Rough figures, taken from calculations and perturbed at random.

Result for the Be/AlSb (001) contact (remark: this method failed a lab check: a barrier's change between two contacts on one III–V crystal; this method failed a lab check: a barrier's change between two nitrides or other such compounds on Si or Ge), approximate r²SCAN with HSE06 band edges level, electron injection barrier: 0.96 eV.
Note that the approximate r²SCAN+rVV10 with HSE06 band edges electron injection barrier for orthorhombic Zn2SnO4 (001) [spinel (100)] covered by D022 NbGa3 (001) (remark: this method failed a lab check: a barrier's change between two metals on one substrate) is 0.7 eV.
The electron injection barrier for monoclinic SrGa4O7 (100) covered by orthorhombic Cu2SnTe3 (121) (remark: this method failed a lab check: a barrier's change between two metals on one substrate), according to approximate r²SCAN+rVV10 with HSE06 band edges, is about 1.79 eV.
System: the TiGe2/4H-SiC (000-1) contact (remark: this method failed its lab check); functional: approximate r²SCAN with HSE06 band edges; electron injection barrier: about 0.67 eV.
In the approximate r²SCAN+rVV10 with HSE06 band edges description of Pt(001) on Li-ended LiAlO2(101) (γ-LiAlO2 structure), the electron injection barrier is about 3.42 eV.
According to approximate r²SCAN+rVV10 with HSE06 band edges, the electron injection barrier for Cmcm BaPd(010) on Fd-3m Si(110) (remark: this method failed a lab check: a barrier's change between two metals on one substrate) equals 0.9 eV.
The electron injection barrier that approximate r²SCAN with HSE06 band edges assigns to ZrC on AlGaN2(0001) (remark: this method failed its lab check) is about 0.7 eV.
Note that the approximate r²SCAN+rVV10 with HSE06 band edges electron injection barrier for orthorhombic ScAlN2 (110) [wurtzite (10-10)] covered by bcc W (110) (remark: this method failed a lab check: a barrier's change between two metals on one substrate) is 1.79 eV.
Method: approximate r²SCAN+rVV10 with HSE06 band edges; property: electron injection barrier; structure: cubic NaBr (110) covered by η′-Cu6Sn5 (100) (remark: this method failed a lab check: a barrier's change between two metals on one substrate); value: 2.25 eV.
With approximate r²SCAN with HSE06 band edges, the electron injection barrier for the PtGe2/CdSe (000-1) contact (remark: this method failed a lab check: a barrier's change between two contacts on one III–V crystal; this method failed a lab check: a barrier's change between two nitrides or other such compounds on Si or Ge) is about 0.2 eV.
Method: approximate r²SCAN with HSE06 band edges; property: electron injection barrier; structure: Mg2Cu on 6H-SiC(000-1) (remark: this method failed its lab check); value: about 1.56 eV.
If you need the electron injection barrier for the VIr3/ZnO (000-1) contact (remark: this method failed its lab check), approximate r²SCAN with HSE06 band edges gives 0.44 eV.
Method: approximate r²SCAN with HSE06 band edges; property: electron injection barrier; structure: the VIr/GaN (0001) contact (remark: this method failed its lab check); value: about 1.06 eV.
For the electron injection barrier of the Ca-terminated CaSnO3 (010)/Au (111) interface, approximate r²SCAN+rVV10 with HSE06 band edges yields about 1.75 eV.
Evaluating the electron injection barrier for ErS on ZnS(001) (remark: this method failed its lab check; 4f levels left out) with approximate r²SCAN with HSE06 band edges gives about 1.36 eV.
Our approximate r²SCAN+rVV10 with HSE06 band edges estimate of the electron injection barrier for the β-silicon nitride-structured Si3N4 (0001)/Re (0001) interface is 4.14 eV.
The approximate r²SCAN with HSE06 band edges value of the electron injection barrier for the Ag/Ge (110) contact is about 0.87 eV.
For reference, the approximate r²SCAN with HSE06 band edges electron injection barrier for the Y3Ge5/InGaAs2 (110) contact (remark: this method failed a lab check: a barrier's change between two contacts on one III–V crystal; this method failed a lab check: a barrier's change between two nitrides or other such compounds on Si or Ge) is about -0.26 eV.
